ML-r²SCAN+rVV10 predicts that amorphous Al44Lu30Hf18Sc8 oxide (remark: a learned potential made the glass) has a formation energy of -3.54 eV/atom.

ML-r²SCAN+rVV10 predicts that In0.28Ge0.25Sn0.26Si0.21O1.86 glass (remark: a learned potential made the glass) has a formation energy of -1.98 eV/atom.

ML-r²SCAN+rVV10 predicts that amorphous Zr68Sn32 oxide (remark: a learned potential made the glass) has a formation energy of -3.05 eV/atom.

ML-r²SCAN+rVV10 gives Ge0.52Si0.48OxNy glass (N/(N+O) = 0.24) (remark: a learned potential made the glass) a formation energy of -1.87 eV/atom.